Predictions of a model fitted to DFT for real and hypothetical materials (not calculations):

With ML-r²SCAN, we obtain for Au<sub>4</sub>PdK<sub>8</sub> (R-3m, No. 166) a lowest-energy plasmon of 3 eV.

With ML-r²SCAN, we obtain for CoYGe<sub>3</sub> (Cmmm, No. 65) a lowest-energy plasmon of 17 eV.

With ML-r²SCAN, we obtain for IrRu<sub>3</sub>Zr<sub>4</sub> (Pmmm, No. 47) a lowest-energy plasmon of 12 eV.

Calculations on Zr2Al8Ga2Co3Ge8 (C2/m) with ML-r²SCAN yield a lowest-energy plasmon of 18 eV.

Calculations on Cu<sub>2</sub>LaGeP (P4/nmm, No. 129) with ML-r²SCAN yield a lowest-energy plasmon of 15 eV.

Calculations on Al<sub>2</sub>Co<sub>4</sub>NiMg (P4/mmm, No. 123) with ML-r²SCAN yield a lowest-energy plasmon of 18 eV.

Calculations on Ti3InN2 (P63/mmc) with ML-r²SCAN yield a lowest-energy plasmon of 14 eV.

Calculations on Ba2Al2BAs3 (R-3m) with ML-r²SCAN yield a lowest-energy plasmon of 12 eV.

Calculations on Ce<sub>2</sub>BaN<sub>3</sub> (Immm, No. 71) with ML-r²SCAN yield a lowest-energy plasmon of 10 eV.

With ML-r²SCAN, we obtain for Cu<sub>3</sub>MoLu<sub>3</sub> (Cmcm, No. 63) a lowest-energy plasmon of 14 eV.

Calculations on ZnBeGd<sub>4</sub>Si<sub>6</sub> (Cmmm, No. 65) with ML-r²SCAN yield a lowest-energy plasmon of 16 eV.

Calculations on AuNbSb (I-4, No. 82) with ML-r²SCAN yield a lowest-energy plasmon of 16 eV.

Calculations on PtIr<sub>3</sub>Zr<sub>4</sub> (Pm, No. 6) with ML-r²SCAN yield a lowest-energy plasmon of 14 eV.

Calculations on Dy4SnP (C2/m, #12) with ML-r²SCAN yield a lowest-energy plasmon of 14 eV.

With ML-r²SCAN, we obtain for Os<sub>3</sub>Al<sub>3</sub>ScBa<sub>9</sub> (P-43m, No. 215) a lowest-energy plasmon of 8 eV.

Calculations on ZrNbFe2Rh4 (P4mm) with ML-r²SCAN yield a lowest-energy plasmon of 11 eV.